Learned estimates of DFT results for materials that may not exist (not calculations)

According to ML-HSE, Sr on Ag's site in AgInSeS in Cc (remark: further charges may be stable) has a (1+/0) level's depth below the conduction band minimum of 0.01 eV.